Estimates, from a fitted model

Columns: ML-estimated band gap E_g [eV]; ML-estimated atomic volume [Å^3]; ML-estimated Debye temperature Θ_D [kelvins]; ML-estimated electronic dielectric constant
Sn0.27SePb0.73: 0.07 28.4 178 26.1
Rb4NaZnInCl10: 4.89 28.5 189 2.60
Ba3Al2Si5.94Ge0.06O18: 6.98 13.94 491 2.64
Hf0.2Ti0.8S2: 0.77 19.77 307 13.1
Cu3NiH6Cl2O6: 2.59 10.57 363 3.38
K0.72Li0.08Fe1.6O2: 1.45 13.96 371 4.15
SrK6Te4: 2.71 41.3 164 3.82
Cu0.6Pd0.4I: 1.80 27.7 146 6.1
Cs4MnH11: 3.52 19.65 165 2.84
NaSm2CsTe4: 1.96 36.6 166 6.3
HAl0.4Ga0.6As2O7: 5.06 11.36 452 3.05
ZnSe0.92O0.08: 2.41 21.8 276 6.0
SrY2Se4: 2.38 27.3 245 6.1
B2S2.8O0.2: 2.95 20.1 274 4.44
ScIn0.6Fe0.4O3: 2.49 11.62 542 4.43
Sb0.2592Ta0.0108Bi1.68S3.05: 1.25 25.0 188 12.9
SnScSbTe4 (No. 166): 0.39 30.9 180 23.5
BaOs2O6: 0.27 14.55 283 7.0
BiI0.35Br0.65 (C2/m): 0.18 35.4 107 9.1
Cu2Ba0.22Ge0.78S3 (No. 9): 1.86 19.34 318 7.6
Cr0.76V0.24O2: 0.83 9.73 662 7.8
K2PtI2.4Br3.6: 1.55 33.5 128 4.98
Rb0.9Na2.1PS4: 3.67 24.7 235 3.60
Ho3NiSbS7: 1.39 20.6 274 7.4
Ba2CdP1.96Si0.04: 1.35 30.1 222 8.8
Li2O1.92Se0.08: 3.31 8.68 669 2.78
Sr4Nb2O9: 4.33 15.19 410 3.80
BaNb3Tl3CoS11: 1.17 24.0 208 7.7
Mn2Zn2CdTe5: 1.98 29.6 181 7.6
Bi0.002Pd0.003Pb0.999Se0.999: 0.23 28.7 164 23.4
Zn0.14Mg0.86WO4: 4.09 10.99 435 4.11
Al0.1In0.53Ga0.37Sb (No. 216): 0.50 31.3 230 14.2